Machine-learning estimates, not calculations

surrogate HSE06 gives a nearest-neighbor pair of Lu replacing a Ga atom and Fe in place of one Ga atom in β-Ga2O3 (remark: shallow levels aren't counted) a thermodynamic 0/-1 level above the valence band of 3.73 eV.